Estimates for ideal, clean interfaces

Calculations on Ru(0001) on PbF2(111) (fluorite structure) with estimated r2SCAN+rVV10 (remark: this method failed a lab check: a work of adhesion's change between two substrates) yield a work of separation of 1.03 J/m2.

Calculations on Fd-3m CoAl2O4(110) on Pnma LaFeO3(100) with estimated r2SCAN+rVV10 yield a work of separation of 3.06 J/m2.

With estimated r2SCAN+rVV10, we obtain for a tetragonal MoSi$_{2}$(101)/rhombohedral Ba$_{2}$PCl(0001) junction (remark: this method failed a lab check: work of separation) a work of separation of 0.6 J/m2.

With estimated r2SCAN+rVV10, we obtain for P6/mmm TiB2(0001) on I4/m Ta4N5(100) a work of separation of 4.48 J/m2.

Calculations on a fcc Pt(110)/orthorhombic In$_{4}$Te$_{3}$(010) junction with estimated r2SCAN+rVV10 (remark: this method failed a lab check: work of separation) yield a work of separation of 1.87 J/m2.

With estimated r2SCAN+rVV10, we obtain for P6222 NbGe2(0001) on F-43m CuI(111)A (remark: this method failed a lab check: work of separation) a work of separation of 1.02 J/m2.

Calculations on Pnma SrHfO3(010) on Fm-3m SrO(100) with estimated r2SCAN+rVV10 yield a work of separation of 1.16 J/m2.

With estimated r2SCAN+rVV10, we obtain for a tetragonal Sr$_{2}$TiO$_{4}$(001)/tetragonal CuInS$_{2}$(110) junction a work of separation of 0.9 J/m2.

With estimated r2SCAN+rVV10, we obtain for a tetragonal Sn(100)/cubic TiPtGe(110) junction (remark: this method failed a lab check: work of separation) a work of separation of 2.03 J/m2.

With estimated r2SCAN+rVV10, we obtain for R-3m PtCoO2(0001) on Pnma Ni2Ge(001) a work of separation of 5.07 J/m2.

Calculations on a cubic CeO$_{2}$(111)/cubic Y$_{2}$Ti$_{2}$O$_{7}$(110) junction with estimated r2SCAN+rVV10 yield a work of separation of 0.92 J/m2.

With estimated r2SCAN+rVV10, we obtain for a bcc Na(110)/β-W(110) junction a work of separation of 1.51 J/m2.

Calculations on a tetragonal Ti$_{5}$Te$_{4}$(110)/hexagonal NbB$_{2}$(10$\bar{1}$1) junction with estimated r2SCAN+rVV10 yield a work of separation of 1.25 J/m2.

With estimated r2SCAN+rVV10, we obtain for a tetragonal TiAl(101)/hexagonal NbSi$_{2}$(0001) junction a work of separation of 4.15 J/m2.

Calculations on a fcc Pt(100)/rock-salt TbAs(100) junction with estimated r2SCAN+rVV10 yield a work of separation of 3.22 J/m2.

With estimated r2SCAN+rVV10, we obtain for a tetragonal TaTe$_{4}$(100)/CrB-type TaB(010) junction a work of separation of 3.12 J/m2.

Calculations on R-3m RbHoSe2(0001) on I41/amd CaCrO4(100) with estimated r2SCAN+rVV10 yield a work of separation of 0.33 J/m2.

With estimated r2SCAN+rVV10, we obtain for F-43m VFeSb(110) on P63/mmc YSF(10-10) a work of separation of 1.45 J/m2.

With estimated r2SCAN+rVV10, we obtain for Pnma BaSi2O5(100) on C2/c ZrMo2O8(20-1) a work of separation of 0.26 J/m2.

Calculations on a tetragonal Nb$_{4}$O$_{5}$(100)/orthorhombic RuB$_{2}$(100) junction with estimated r2SCAN+rVV10 yield a work of separation of 4.49 J/m2.

With estimated r2SCAN+rVV10, we obtain for a cubic Ca(100)/cubic ThN(100) junction a work of separation of 1.08 J/m2.

Calculations on a delafossite PtCoO$_{2}$(0001)/hexagonal MoSe$_{2}$(0001) junction with estimated r2SCAN+rVV10 (remark: this method failed a lab check: work of separation) yield a work of separation of 2.38 J/m2.

With estimated r2SCAN+rVV10, we obtain for a film of Os(0001) on aluminium diboride-type ScB$_{2}$(10$\bar{1}$1) (remark: this method has passed no lab check, and failed one on pairs that react) a work of separation of 4.05 J/m2.

Calculations on a δ-Ni$_{2}$Si(100)/fluorite CaF$_{2}$(110) junction with estimated r2SCAN+rVV10 (remark: this method failed a lab check: work of separation) yield a work of separation of 0.83 J/m2.

With estimated r2SCAN+rVV10, we obtain for a monoclinic MgWO$_{4}$(010)/tetragonal Ca$_{4}$Sb$_{2}$O(001) junction a work of separation of 0.89 J/m2.

Calculations on a rhombohedral As(0001)/tetragonal TiAl$_{3}$(101) junction with estimated r2SCAN+rVV10 yield a work of separation of 1.85 J/m2.

With estimated r2SCAN+rVV10, we obtain for a palmierite-type Ba$_{3}$V$_{2}$O$_{8}$(01$\bar{1}$2)/cubic TbNiSb(110) junction a work of separation of 0.91 J/m2.

Calculations on a film of Na(110) on MnP-type NiSi(011) with estimated r2SCAN+rVV10 (remark: this method has passed no lab check, and failed one on pairs that react) yield a work of separation of 1.61 J/m2.

With estimated r2SCAN+rVV10, we obtain for an orthorhombic SrGd$_{2}$O$_{4}$(001)/trigonal CdAs$_{2}$O$_{6}$(10$\bar{1}$0) junction a work of separation of 1.84 J/m2.

Calculations on Im-3m Nb(110) on C2/m TaTe2(20-1) with estimated r2SCAN+rVV10 yield a work of separation of 1.81 J/m2.

With estimated r2SCAN+rVV10, we obtain for I-42m NiSi3P4(100) on Pnma SrGd2O4(001) a work of separation of 0.73 J/m2.

Calculations on an antiperovskite Na$_{3}$OCl(100)/orthorhombic MgB$_{4}$(101) junction with estimated r2SCAN+rVV10 yield a work of separation of 2.09 J/m2.